Machine-learning estimates, not calculations

We ran surrogate HSE06 on the K_Hf–Si_Hf pair in monoclinic HfO2 (space group P21/c, monoclinic) and found that its binding energy E_b for K_Hf^{1-} + Si_Hf^{0} ⇌ (K_Hf–Si_Hf)^{1-} (energy cost of separating the pair) is 1.98 eV.

When the Al_Si–Pd_Si pair in Si is calculated with estimated HSE06 (remark: shallow levels aren't counted), the E(0/1-) - E_VBM is 0.69 eV.

We ran estimated HSE06 on the B_In–P_O pair in bixbyite In2O3 and found that its binding energy E_b for B_In^{0} + P_O^{1-} ⇌ (B_In–P_O)^{1-} (energy cost of separating the pair) is 1.21 eV.

We ran ML-predicted HSE06 on the Te_O–Zn_Zr pair in monoclinic ZrO2 and found that its binding energy E_b for Te_O^{2+} + Zn_Zr^{2-} ⇌ (Te_O–Zn_Zr)^{0} (energy cost of separating the pair) is 2.58 eV.

When Nb on Ti's site next to Si on Ti's site in anatase TiO2 (space group I41/amd) is calculated with ML-HSE06, the binding energy E_b for neutral pair from neutral constituents (energy cost of separating the pair) is 0.06 eV.

We ran ML-estimated HSE06 on the C_i–Li_i pair in C (space group Fd-3m, cubic) and found that its binding energy E_b for C_i^{1-} + Li_i^{1+} ⇌ (C_i–Li_i)^{0} (energy cost of separating the pair) is 4.21 eV.

When the Na_Si–Vac_O pair in sinoite (Si2N2O) is calculated with ML-HSE06 (remark: shallow levels aren't counted), the E(2-/3-) - E_VBM is 4.35 eV.

We ran ML-HSE06 on the Mo_Ga–N_O pair in monoclinic Ga2O3 and found that its binding energy E_b for Mo_Ga^{2+} + N_O^{0} ⇌ (Mo_Ga–N_O)^{2+} (energy cost of separating the pair) is 1.14 eV.

We ran surrogate HSE06 on Ga on Ge's site next to Hf on Ge's site in rutile GeO2 (space group P42/mnm) and found that its binding energy E_b for Ga_Ge^{1-} + Hf_Ge^{0} ⇌ (Ga_Ge–Hf_Ge)^{1-} (energy cost of separating the pair) is 0.04 eV.

When C_i migration in rhombohedral YOF (q=0) is calculated with surrogate r²SCAN, the migration barrier is 1.35 eV.

We ran estimated HSE06 on the B_Si–Nb_Si pair in α-quartz SiO2 and found that its binding energy E_b for B_Si^{0} + Nb_Si^{1+} ⇌ (B_Si–Nb_Si)^{1+} (energy cost of separating the pair) is 0.43 eV.

We ran ML-HSE06 on the N_O–Mn_i pair in rutile SnO2 and found that its binding energy E_b for N_O^{0} + Mn_i^{1+} ⇌ (N_O–Mn_i)^{1+} (energy cost of separating the pair) is 1.37 eV.

We ran ML-predicted HSE06 on the P_Si–Cr_i pair in 4H-SiC and found that its binding energy E_b for P_Si^{1+} + Cr_i^{0} ⇌ (P_Si–Cr_i)^{1+} (energy cost of separating the pair) is 0.42 eV.

We ran ML-estimated HSE06 on the As_Al–Vac_O pair in α-Al2O3 (space group R-3c, rhombohedral) and found that its binding energy E_b for As_Al^{1-} + Vac_O^{0} ⇌ (As_Al–Vac_O)^{1-} (energy cost of separating the pair) is 2.3 eV.

When Al on Zr's site next to interstitial Cu in ZrSiO4 (space group I41/amd) is calculated with ML-estimated HSE06, the binding energy E_b for Al_Zr^{0} + Cu_i^{2+} ⇌ (Al_Zr–Cu_i)^{2+} (energy cost of separating the pair) is 1.53 eV.

We ran ML-r²SCAN on vacancy-assisted diffusion of substitutional K on Zn sites in ZnO (-3 charge state) and found that its migration barrier is 1.5 eV.